Estimated by a model fitted to DFT

crystal & symmetry & case & theory & remark & result \\
\hline
ZnS & F-43m & Ru interstitial, q = +2, zinc-blende & estimated r2SCAN & - & migration barrier 1.22 eV \\
zinc-blende GaP & - & indium substituting for gallium paired with lithium replacing a gallium atom & surrogate HSE06 & shallow levels aren't counted & ε(-1/-2) above the valence band maximum 0.58 eV \\
C & Fd-3m & interstitial Cu next to interstitial H & ML-HSE06 & shallow levels aren't counted & +2/+1 level, VBM-referenced 0.15 eV \\
3C-SiC & - & B occupying one C site and Mn substituting for C on neighbouring sites & surrogate HSE06 & shallow levels aren't counted & +1/0 level, VBM-referenced 1.04 eV \\